Surrogate-model predictions

surrogate HSE06 predicts that a molybdenum atom occupying an yttrium site beside fluorine replacing an oxygen atom in cubic Y2O3 has a binding energy (positive if they attract) (Fermi level at the conduction band's bottom) of 0.52 eV.
estimated HSE06 predicts that B on N's site next to interstitial Cr in bulk hexagonal BN (remark: shallow levels aren't counted) has a 0/-1 ionization level above the VBM of 4.59 eV.
ML-HSE06 gives one Fe atom in an interstitial position as a nearest neighbour of F substituting for C in 4H-SiC (remark: shallow levels aren't counted) a thermodynamic 0/-1 level above the valence band of 2.85 eV.
ML-predicted r2SCAN predicts that As hopping via vacancies in HfO2 (space group P21/c) (monoclinic, on Hf's site, paired with a vacancy of Hf, charge -3) has a migration barrier of 3.8 eV.
estimated HSE06 predicts that Sb on Ga's site next to Si on Ga's site in zinc-blende GaAs (space group F-43m) has a binding energy evaluated at the conduction band's bottom of -0.26 eV.
ML-predicted HSE06 gives the Re_Hf-Re_Zr complex in Hf0.5Zr0.5O2 in hafnia's polar orthorhombic form, with Hf and Zr in alternate (001) planes a binding energy (attraction positive) for Re_Hf(+1) + Re_Zr(+2) → Re_Hf–Re_Zr(+3) of 0.02 eV.
ML-estimated HSE06 predicts that an extra Mn atom between lattice sites and Ti on the Al sublattice on neighbouring sites in α-Al2O3 has a binding energy for all-neutral constituents of 1.05 eV.
ML-estimated HSE06 predicts that P at a site normally held by S as a nearest neighbour of a single Mn atom replacing Mo in 2H-MoS2 has a neutral complex dissociation energy of 1.11 eV.